# Output of a DFT surrogate for materials that may not exist (not simulated directly)

ML-r2SCAN+rVV10 run on Na2AcScTe4 (P2/m), at 300 K finished: isotopically pure lattice thermal conductivity = 1.50 W/mK
ML-r2SCAN+rVV10 run on NiPTe3 (C2/m), at 300 K finished: isotopically pure lattice thermal conductivity = 4.2 W/mK